ML-r²SCAN predicts that orthorhombic Cu$_6$IrTi$_5$ (No. 65) (remark: probably metallic, and in good metals electrons carry most of the heat) has a κ$_{min}$ of 0.99 W/m·K. ML-r²SCAN predicts that Mg19Co9Tc2Hg6Te36 (P-1) has a κ$_{min}$ of 0.402 W/m·K. ML-r²SCAN predicts that cubic Zn$_2$Ru$_3$Bi$_5$ (No. 199) (remark: probably metallic, and in good metals electrons carry most of the heat) has a κ$_{min}$ of 0.520 W/m·K. ML-r²SCAN predicts that tetragonal In$_3$ZrLa$_4$ (No. 123) (remark: probably metallic, and in good metals electrons carry most of the heat) has a κ$_{min}$ of 0.402 W/m·K. ML-r²SCAN gives tetragonal SnGa$_3$Co$_4$Sr$_2$ (No. 115) (remark: probably metallic, and in good metals electrons carry most of the heat) a κ$_{min}$ of 0.698 W/m·K. ML-r²SCAN predicts that triclinic IrCuF$_6$ (No. 2) has a κ$_{min}$ of 0.777 W/m·K. ML-r2SCAN+rVV10 predicts that monoclinic TlRbSe$_4$ (No. 8) has a κ$_{min}$ of 0.267 W/m·K. ML-r²SCAN gives triclinic Li$_{14}$K$_2$Si$_3$O$_{14}$ (No. 1) a κ$_{min}$ of 1.96 W/m·K. ML-r²SCAN gives monoclinic Sc$_{12}$Ga$_6$SbAu (No. 11) (remark: probably metallic, and in good metals electrons carry most of the heat) a κ$_{min}$ of 0.821 W/m·K. ML-r²SCAN gives monoclinic BaAg$_4$Si$_2$Se$_7$ (No. 9) a κ$_{min}$ of 0.406 W/m·K. ML-r2SCAN+rVV10 gives Pb2TaF9 (P213) a κ$_{min}$ of 0.538 W/m·K. ML-r²SCAN predicts that orthorhombic Sc$_2$BaSiC (No. 63) (remark: probably metallic, and in good metals electrons carry most of the heat) has a κ$_{min}$ of 0.819 W/m·K.